Estimated by a model fitted to DFT

IGZO (space group #10), antimony-scandium pair (Sb_Zn–Sc_Zn), an ordered alloy by ML-predicted DFT-HSE06 (remark: shallow levels aren't counted) -> (4+/2+) transition level above the valence band 1.78 eV
low quartz (silicon dioxide), copper-hydrogen pair (Cuᵢ–Hᵢ) by estimated DFT-HSE06 (remark: shallow levels aren't counted) -> (3+/2+) triple donor level below the conduction band 7.11 eV
alpha-quartz germania (space group #152), tantalum-iron pair (Ta_Ge–Feᵢ) by ML-DFT-HSE06 (remark: shallow levels aren't counted) -> (+/0) donor level above the valence band 4.99 eV
indium(III) phosphide, phosphorus-vacancy-assisted migration of phosphorus-site selenium, 2- charge state by estimated DFT-HSE06 -> migration barrier 2.42 eV
ferroelectric orthorhombic hafnia, bromine-indium pair (Br_O–In_Hf) by ML-estimated DFT-HSE06 (remark: shallow levels aren't counted) -> (2+/0) transition level above the valence band 0.94 eV
zinc(II) selenide, titanium diffusing interstitially, neutral charge state by ML-DFT-r2SCAN -> migration barrier 1.16 eV
β-silicon nitride, rhenium diffusing interstitially, 1+ charge state by surrogate DFT-HSE06 -> migration barrier 1.01 eV
monoclinic ZrO2 (space group P21/c), Cd on Zr's site next to interstitial N by ML-DFT-HSE06 -> complex binding energy (Fermi level at the host's own trapped hole's level, positive = bound) 0.93 eV
silicon, copper interstitial adjacent to the vanadium interstitial by ML-DFT-HSE06 -> complex binding energy (EF at the CBM, positive = bound) 0.93 eV
copper(I) oxide (space group #224), phosphorus-sodium pair (P_Cu–Naᵢ) by estimated DFT-HSE06 (remark: shallow levels aren't counted) -> (2+/+) double donor level above the valence band 0.46 eV
rhombohedral perovskite LAO, germanium-vacancy pair (Ge_Al–V_La) by surrogate DFT-HSE06 -> complex binding energy (Ge_Al• + V_La• ⇌ (Ge_Al–V_La)••, positive = bound) 0.07 eV
rhombohedral lithium tantalate, germanium diffusing interstitially, neutral charge state by estimated DFT-r2SCAN -> migration barrier 0.8 eV
wurtzite GaN (space group P63mc), Cl on N's site next to interstitial N by estimated DFT-HSE06 -> complex binding energy (EF at midgap, positive = bound) 0.23 eV
anatase titania, iodine-rhenium pair (I_O–Re_Ti) by estimated DFT-HSE06 -> complex binding energy (neutral defects, positive = bound) 0.09 eV
A-lanthana, selenium-strontium pair (Se_O–Sr_La) by estimated DFT-HSE06 (remark: shallow levels aren't counted) -> (3+/+) transition level below the conduction band 4.15 eV
4H-SiC (space group P63mc), Y on Si's site next to a vacancy of C by surrogate DFT-HSE06 -> complex binding energy (EF at the VBM, positive = bound) 2.52 eV